A machine-learned model estimated all of the following values to approximate the stated functional; they are not calculations or measurements. Some random noise has been added.

For reference, the ML-HSE06 binding energy (separated minus paired, all defects neutral) for Sb substituting for N and La occupying one Al site on neighbouring sites in AlN is -0.7 eV.
For a complex of the V_O defect and interstitial C at nearest-neighbour separation in wurtzite BeO, the neutral complex binding energy expected from ML-HSE06 is about 5.7 eV.
Density functional theory with ML-HSE06 puts the association energy (energy released on pairing, with all species neutral) for a single Se atom replacing C and Ca at a site normally held by Si on neighbouring sites in SiC (F-43m) at about 3.3 eV.
ML-HSE06 | the nearest-neighbour configuration of P occupying one As site and Si occupying one As site in zinc-blende AlAs | neutral-pair binding energy (positive when the pair is more stable than its separate neutral parts) | 0.41 eV
This section concerns the Pt adatom immediately neighbouring one F atom in place of a host Se atom in monolayer WSe2, whose defect binding energy (pair and separate parts all uncharged, positive means bound) in ML-HSE06 is 0.9 eV.
For interstitial Cu paired with one Ga atom in place of a host Sc atom at nearest-neighbour distance in bixbyite Sc2O3, the ML-HSE06 complex binding energy (sum of the two neutral formation energies minus that of the neutral pair) is 1.69 eV.
